At the ML-r2SCAN with HSE06's shift level, amorphous 58.2Ta2O5·36.1TiO2·5.7Nb2O5 (remark: a learned potential made the glass; this method failed a lab check) shows a predicted Tauc gap energy ET of 4.37 eV.
At the ML-r2SCAN with HSE06's shift level, amorphous 56B2O3·44Ta2O5 (remark: a learned potential made the glass; this method failed a lab check) shows a predicted Tauc gap energy ET of 5.00 eV.
According to ML-r2SCAN with HSE06's shift, amorphous 51.5La2O3·34.8SiO2·13.6ZrO2 (remark: a learned potential made the glass; this method failed a lab check) has a predicted Tauc gap energy ET of 5.45 eV.
At the ML-r2SCAN with HSE06's shift level, amorphous Ge44As18Te24Se14 (remark: a learned potential made the glass; this method failed a lab check) shows a predicted Tauc gap energy ET of 0.50 eV.
According to ML-r2SCAN with HSE06's shift, amorphous 77.9TiO2·16.3Al2O3·5.8SnO2 (remark: a learned potential made the glass; this method failed a lab check) has a predicted Tauc gap energy ET of 4.07 eV.
According to ML-r2SCAN with HSE06's shift, amorphous Hf0.82Si0.18O1.085N0.61 (remark: a learned potential made the glass; this method failed a lab check) has a predicted Tauc gap energy ET of 3.73 eV.
According to ML-r2SCAN with HSE06's shift, amorphous Ge22Te24Se54 (remark: a learned potential made the glass; this method failed a lab check) has a predicted Tauc gap energy ET of 1.21 eV.
At the ML-r2SCAN with HSE06's shift level, amorphous 36.1La2O3·39.5HfO2·24.5ZrO2 (remark: a learned potential made the glass; this method failed a lab check) shows a predicted Tauc gap energy ET of 5.28 eV.
According to ML-r2SCAN with HSE06's shift, amorphous PO1.55N0.633 (remark: a learned potential made the glass; this method failed a lab check) has a predicted Tauc gap energy ET of 5.83 eV.
According to ML-r2SCAN with HSE06's shift, amorphous Zr57Si19Hf18Y6 oxide (remark: a learned potential made the glass; this method failed a lab check) has a predicted Tauc gap energy ET of 5.31 eV.
According to ML-r2SCAN with HSE06's shift, amorphous Si17P27Te31Se25 (remark: a learned potential made the glass; this method failed a lab check) has a predicted Tauc gap energy ET of 1.07 eV.
At the ML-r2SCAN with HSE06's shift level, amorphous Hf0.68Sr0.21Sc0.11O0.779N0.637 (remark: a learned potential made the glass; this method failed a lab check) shows a predicted Tauc gap energy ET of 3.33 eV.
At the ML-r2SCAN with HSE06's shift level, amorphous 78TiO2·12.2Nb2O5·9.8Ta2O5 (remark: a learned potential made the glass; this method failed a lab check) shows a predicted Tauc gap energy ET of 4.09 eV.
At the ML-r2SCAN with HSE06's shift level, amorphous Si12Te38S50 (remark: a learned potential made the glass; this method failed a lab check) shows a predicted Tauc gap energy ET of 0.86 eV.
According to ML-r2SCAN with HSE06's shift, amorphous 49.3Ta2O5·34.3TiO2·16.4ZrO2 (remark: a learned potential made the glass; this method failed a lab check) has a predicted Tauc gap energy ET of 4.41 eV.
According to ML-r2SCAN with HSE06's shift, amorphous Si0.75Sr0.2Y0.05O0.295N0.987 (remark: a learned potential made the glass; this method failed a lab check) has a predicted Tauc gap energy ET of 4.35 eV.
At the ML-r2SCAN with HSE06's shift level, amorphous Hf0.74Ba0.26O1.265N0.316 (remark: a learned potential made the glass; this method failed a lab check) shows a predicted Tauc gap energy ET of 3.88 eV.
According to ML-r2SCAN with HSE06's shift, amorphous Hf90Al10 oxynitride with 10% N (remark: a learned potential made the glass; this method failed a lab check) has a predicted Tauc gap energy ET of 4.42 eV.
According to ML-r2SCAN with HSE06's shift, amorphous 34.2Al2O3·44.3HfO2·21.5SiO2 (remark: a learned potential made the glass; this method failed a lab check) has a predicted Tauc gap energy ET of 5.94 eV.
According to ML-r2SCAN with HSE06's shift, amorphous B41La33Al26 oxide (remark: a learned potential made the glass; this method failed a lab check) has a predicted Tauc gap energy ET of 6.31 eV.
At the ML-r2SCAN with HSE06's shift level, amorphous 50ZrO2·33.7BaO·16.3Al2O3 (remark: a learned potential made the glass; this method failed a lab check) shows a predicted Tauc gap energy ET of 5.34 eV.
At the ML-r2SCAN with HSE06's shift level, amorphous Zr49Si27W24 oxide (remark: a learned potential made the glass; this method failed a lab check) shows a predicted Tauc gap energy ET of 4.41 eV.
At the ML-r2SCAN with HSE06's shift level, amorphous Si0.87Al0.13O0.092N1.228 (remark: a learned potential made the glass; this method failed a lab check) shows a predicted Tauc gap energy ET of 4.62 eV.
According to ML-r2SCAN with HSE06's shift, amorphous Ti49La29Al22 oxide (remark: a learned potential made the glass; this method failed a lab check) has a predicted Tauc gap energy ET of 4.42 eV.
At the ML-r2SCAN with HSE06's shift level, amorphous 90.3HfO2·7.5Y2O3·2.2ZrO2 (remark: a learned potential made the glass; this method failed a lab check) shows a predicted Tauc gap energy ET of 5.47 eV.
At the ML-r2SCAN with HSE06's shift level, amorphous Zn37Si18Te45 (remark: a learned potential made the glass; this method failed a lab check) shows a predicted Tauc gap energy ET of 1.40 eV.
At the ML-r2SCAN with HSE06's shift level, amorphous 69.5Ta2O5·20.3CaO·10.2SiO2 (remark: a learned potential made the glass; this method failed a lab check) shows a predicted Tauc gap energy ET of 4.74 eV.
At the ML-r2SCAN with HSE06's shift level, amorphous Ge19As22Se59 (remark: a learned potential made the glass; this method failed a lab check) shows a predicted Tauc gap energy ET of 1.61 eV.
According to ML-r2SCAN with HSE06's shift, amorphous (SiO2)0.88(HfO2)0.12 (remark: a learned potential made the glass; this method failed a lab check) has a predicted Tauc gap energy ET of 6.64 eV.
At the ML-r2SCAN with HSE06's shift level, amorphous Zr0.36La0.31Mg0.22Hf0.11O0.65N0.65 (remark: a learned potential made the glass; this method failed a lab check) shows a predicted Tauc gap energy ET of 3.07 eV.
According to ML-r2SCAN with HSE06's shift, amorphous As42Sb20Te38 (remark: a learned potential made the glass; this method failed a lab check) has a predicted Tauc gap energy ET of 0.59 eV.
At the ML-r2SCAN with HSE06's shift level, amorphous 61Bi2O3·18La2O3·11Ga2O3·10Al2O3 (remark: a learned potential made the glass; this method failed a lab check) shows a predicted Tauc gap energy ET of 3.22 eV.